Values estimated by a neural network.

At the ML-r²SCAN+rVV10 level, Pd₂SSr₂ (space group Fm3̄m) shows an estimated band gap of 0.0 eV.
At the ML-r²SCAN+rVV10 level, the (0001) face of C₉H₉BN₆O₃ (space group P6₃/m) (from the bulk band edges) shows an ionization energy of 5.9 eV.
At the ML-HSE06 level, Si₁₀As₁₀Sb₂₂S₅₈ glass (at.%) (remark: a learned potential made the glass) shows an estimated gap without tail states of 2.6 eV.
At the ML-r2SCAN level, CdPd₂Pt (space group P4/mmm) shows a plasma frequency of 6.1 eV.
At the ML-r²SCAN with HSE06 band edges level, Sm on Ag's site in YAgSe2 (space group P212121) (remark: further charges may be stable; 4f levels left out) shows a transition level above valence band (+1/0) of 1.9 eV.
According to ML-r²SCAN+rVV10, (ZrO₂)₀.₆₅(TiO₂)₀.₂₅(BaO)₀.₁ glass (remark: a learned potential made the glass) has a Young's modulus of 117 GPa.
According to ML-r2SCAN, F₅Pb₂Rb (space group Immm) has an estimated band gap of 4.4 eV.
At the ML-r²SCAN with HSE06 band edges level, an Ag-on-In antisite defect in Ag₆Ba₆Cd₉In₂Se₂Te₁₉ (space group Cmc2₁) (remark: further charges may be stable) shows a transition level above valence band (+1/0) of 0.0 eV.
At the ML-r2SCAN level, GaMg (space group Pm3̄m) shows a phonon-limited resistivity at 300 K of 8 μΩ cm.
According to ML-r2SCAN, Cr₇SiV (space group R3) has a formation energy of 0.0 eV per atom.
According to ML-r2SCAN, Nb3Te on ZnS(110) has an interface energy of 0.5 J/m².
According to ML-r²SCAN+U on a learned potential's paths, Sr vacancy migration in MgO₆Sr₂Te (space group I4/m) (ion charge: 3, path: the easiest) has a migration barrier of 3.1 eV.
According to ML-r²SCAN and HSE06, Cr2In2TeSeO12 (space group P3) has a static dielectric constant of 13.
At the ML-r²SCAN+rVV10 with HSE06 band edges level, the GaP(100) [F4̄3m]/Ag₂O₃(010) [Fdd2] heterojunction shows a valence offset (film less substrate) of 1.0 eV.
According to ML-r²SCAN+rVV10, Cd₂Mg₈P₆S₂₈Sn₃Tl₆ (space group P3̄m1) has an electron effective mass of 0.7 electron masses.
At the ML-r²SCAN+rVV10 level, LiPdS₂Sb (space group Pca2₁) shows a formation energy of -0.7 eV per atom.